Neither calculated nor measured, every value below is a machine-learned model's estimate of what the named method would find. Some random noise has been added.

We consider an overlayer of Bi(0001) on MgB-ended MgB2(10-14) (aluminium diboride type) with oxygen at a coverage of 2/3 ML at the buried interface (remark: this method has passed no lab check, and failed one on pairs that react), for which the ML-predicted r2SCAN+rVV10 relaxed work of separation is 0.6 J m-2.
Property: work of separation (relaxed separated slabs minus the joined interface, per unit area, with the impurity on its preferred side); system: an overlayer of Nb(110) on Ta2C(01-11) (anti-CdI2 type) with 12.6 atoms/nm² of carbon at the buried interface (remark: not checked against measurements); ML-predicted r2SCAN value: 3.6 J m-2.
If you need the separation energy per unit area (after relaxation, impurity kept on the side that minimizes the energy) for Co(0001) in contact with ScPO4(100) (zircon type) across an interface containing an amount of fluorine equivalent to 1/4 ML (remark: this method failed a lab check: a work of adhesion's change between two substrates), ML-predicted r2SCAN+rVV10 gives about 0.6 J m-2.
The ML-predicted r2SCAN+rVV10 functional places the work of separation (relaxed separated slabs minus the joined interface, per unit area, with the impurity on its preferred side) for Ca(001)/ReB2(11-20) (rhenium diboride type) with 2.7 atoms/nm² of chlorine between film and substrate (remark: this method has passed no lab check, and failed one on pairs that react) at 2.6 J m-2.
The short answer is that the ML-predicted r2SCAN+rVV10 work of separation (relaxed, with the impurity staying on whichever surface gives the lower energy) for the W(110)/HfO2(110) (polar orthorhombic hafnia structure) stack with 7.5 atoms of nitrogen per square nanometre between the layers (remark: this method failed a lab check: a work of adhesion's change between two substrates) is about 1.7 J m-2.
The ML-predicted r2SCAN prediction for the relaxed separation work of Cu(001) deposited over carbon impurities at 4.0e14 cm⁻² on V-ended V2AlC(0001) (211 MAX type) (remark: not checked against measurements) is about 3.56 J m-2.
Applied to the Al3Sc(111)/B-ended HfB2(0001) (aluminium diboride type) stack with carbon at 4.5 atoms per nm² between the layers (remark: not checked against measurements), ML-predicted r2SCAN gives the relaxed separation energy per unit area as 2.99 J m-2.
If ML-predicted r2SCAN is used for CuZn(110) in contact with GaN(10-10) (wurtzite type) across an interface containing chlorine at a coverage of 0.81 ML (remark: not checked against measurements), the resulting relaxed adhesion energy (work per area to split the interface, minimized over which surface keeps the impurity) is 1.0 J m-2.
